Note: every value here is a machine-learned estimate of the named method's result; none was calculated or measured. Some random noise has been added.

According to ML-predicted r2SCAN+rVV10, the relaxed separation work for the Ga(010)/WSi2(101) (molybdenum disilicide structure) stack with 9.9 N atoms per square nanometre between the layers (remark: this method has passed no lab check, and failed one on pairs that react) equals 1.7 J/m^2.
Our ML-predicted r²SCAN estimate of the relaxed separation energy per unit area for a film of Ta(110) on HfO2(001) (baddeleyite structure) with a sheet density of 7.6e14 O atoms per cm² at the interface (remark: not checked against measurements) is about 1.79 J/m^2.
For the Al(001)/HfC(110) (rock salt structure) stack with S at 1 monolayer coverage between the layers (remark: not checked against measurements), ML-predicted r²SCAN gives the separation energy per unit area (after relaxation, impurity kept on the side that minimizes the energy) as 1.4 J/m^2.
Checked the ML-predicted r²SCAN work of separation (relaxed separated slabs minus the joined interface, per unit area, with the impurity on its preferred side) for the Co(0001)/PtCoO2(01-12) (delafossite structure) boundary decorated with 4.3e14 atoms/cm² of Cl (remark: not checked against measurements) and got 0.2 J/m^2.
Within the ML-predicted r²SCAN approximation, the film-substrate work of separation (including relaxation, with the impurity remaining on the surface where it is more stable) for the interface between Ru(0001) and HfO2(001) (baddeleyite structure) containing 1.0e15 atoms/cm² of S (remark: not checked against measurements) takes the value about 0.2 J/m^2.
